These calculated values have been blurred a little, so none is exact

theta-aluminum(III) oxide, complex of Ga replacing Al and Si replacing Al
functional: approximate HSE06
E_b (E_F at the CBM, positive means attraction): 0.81 eV

monoclinic hafnium(IV) oxide [No. 14], complex of an interstitial N atom and an interstitial N atom
functional: approximate HSE06
remark: N_i can rearrange into a lower defect
E_b ((N_{i}-N_{i})•••• formed from N_{i}•• + N_{i}••, positive means attraction): 0.11 eV